ML estimates for known or invented materials

Calculations on hexagonal Hf₂Ge (space group P-62m) with ML-r²SCAN yield a bulk modulus of 142 GPa.
Calculations on tetragonal Y₂CrO₆ (space group I4₁/acd) with ML-r²SCAN yield a static permittivity of 14.8.
With ML-r²SCAN, we obtain for a tetragonal K₁₄La₃Fe₇OsAu₂₈(2 1 1) slab (space group P4/mmm) a surface energy of 0.49 J/m2.
With ML-r2SCAN+rVV10 with HSE06 band edges, we obtain for an Al(111) coating on zabuyelite-type Li₂CO₃(001) an electron barrier of 2.95 eV.
With ML-r²SCAN, we obtain for cubic Dy₃Ag₃As₄ (space group I-43d) a mean electron mass of 0.33 m_e.
With ML-r²SCAN, we obtain for orthorhombic Sc₃Ta₇O₂₀ (space group Cmmm) an energy of formation of -3.20 eV/atom.
With ML-r2SCAN+rVV10 with HSE06 band edges, we obtain for Immm Rb2PtS2(001) on P42/ncm AuBr(001) a valence offset (film less substrate) of 1.37 eV.
Calculations on an orthorhombic Ti₅Al₂Mo₂B₂(1 5 0) slab (space group Cmmm) with ML-r²SCAN yield a surface energy of 2.50 J/m2.
Calculations on Ni₃Ge deposited on 6H-SiC(0001) with ML-r2SCAN with HSE06 band edges (remark: this method failed a lab check) yield an electron barrier of 1.20 eV.
With ML-r2SCAN and HSE06, we obtain for triclinic SrMnIr₂F₁₂ (space group P1) a static permittivity of 6.00.
With ML-r²SCAN, we obtain for cubic V₂NbGa (space group F-43m) an energy of formation of -0.21 eV/atom.
With ML-HSE, we obtain for a N substitutional on S (NS) in rhombohedral FrPd₂S₃ (space group R-3m) (remark: further charges may be stable) a transition level above valence band (0/-1) of 1.55 eV.
Calculations on a dilute Al solute in W (space group Im-3m) with ML-r²SCAN yield a heat of solution from its element of 0.02 eV.
Calculations on tetragonal BaHgO₂ (space group I4/mcm) with ML-r2SCAN, quasi-harmonic to first order yield a mean linear thermal expansion at 300 K by r2SCAN of 16.5 10⁻⁶/K.
With ML-r2SCAN+rVV10 with HSE06 band edges, we obtain for a rock-salt NdS(100) contact to tetragonal Ba₄As₂O(101) (remark: this method failed a lab check; 4f levels left out) an electron barrier of -0.13 eV.
Calculations on tetragonal ZnF₂(110) deposited on monoclinic Nb₂O₅(001) with ML-r2SCAN+rVV10 with HSE06 band edges yield a valence offset (film less substrate) of -1.04 eV.